Estimates for ideal, clean interfaces

Sc2C(10-10)/Co2AlSi2(0001) stack
functional: ML-estimated r²SCAN+rVV10
ideal work of separation: 2.98 J m⁻²

Ag3PS4(010)/RbHoSe2(0001) stack
functional: ML-estimated r²SCAN+rVV10
ideal work of separation: 0.31 J m⁻²

NbPd3(101)/Cu2SiS3(010) stack
functional: ML-estimated r²SCAN+rVV10
remark: this method failed a lab check: work of separation
ideal work of separation: 2.55 J m⁻²

MgB2(0001)/LiCl(100) stack
functional: ML-estimated r²SCAN+rVV10
remark: this method failed a lab check: work of separation
ideal work of separation: 0.29 J m⁻²